Properties predicted by machine learning for real and hypothetical materials:

Formula; Symmetry; Method; Remark; Result
Ag2InSbO6; Pnnn; ML-r2SCAN+rVV10; -; estimated change in band gap per unit volumetric strain -0.22 eV
TaTi₃VTe₃; P6₃/mcm; ML-r2SCAN meta-GGA; -; bulk modulus B 94 GPa
BiSiTe₃; P3̄1m; ML-r2SCAN+rVV10; -; equivalent Debye temperature for the first phonon frequency moment 256 K
amorphous Sn–Te–O (26 at.% Sn, 7.3 at.% Te and 66.7 at.% O); -; ML-r2SCAN+rVV10; a learned potential made the glass; mean cationic coordination number ⟨CN⟩ 5.50